Within ML-DFT-r2SCAN, one copper and one germanium atom with their lattice sites swapped in Cu3 Ge2 [P3̄m1] (charge: 0) is found to have a site-exchange energy for two neighboring atoms of 0.69 eV.
One copper and one iridium atom with their lattice sites swapped in Cu4 Ga3 Ir4 Ti1 Zr4 [P4/mmm] (charge: 0) was studied in ML-DFT-r2SCAN, where its site-exchange energy for two neighboring atoms equals -0.11 eV.
One germanium and one hafnium atom with their lattice sites swapped in Co2 Ge1 Hf1 [Fm3̄m] (charge: 0) was studied in ML-DFT-r2SCAN, where its site-exchange energy for two neighboring atoms equals 2.50 eV.
One platinum and one germanium atom with their lattice sites swapped in Ge3 Pt2 [P6₃/mmc] (charge: 0) was studied in ML-DFT-r2SCAN, where its site-exchange energy for two neighboring atoms equals 1.53 eV.
One phosphorus and one antimony atom with their lattice sites swapped in Al4 P3 Sb1 [P4̄3m] (charge: 0) was studied in ML-r2SCAN+rVV10, where its site-exchange energy for two neighboring atoms equals -0.31 eV.
One platinum and one nickel atom with their lattice sites swapped in Ni1 Pt1 [R3̄m] (charge: 0) was studied in ML-r2SCAN+rVV10, where its site-exchange energy for two neighboring atoms equals 0.45 eV.
Within ML-DFT-r2SCAN, one copper and one silicon atom with their lattice sites swapped in Ag1 Cu2 Si2 [I4/mmm] (charge: 0) is found to have a site-exchange energy for two neighboring atoms of 0.63 eV.
One gold and one germanium atom with their lattice sites swapped in Au1 Ge1 In1 Se3 [Cmcm] (charge: 0) was studied in ML-r2SCAN+rVV10, where its site-exchange energy for two neighboring atoms equals 0.83 eV.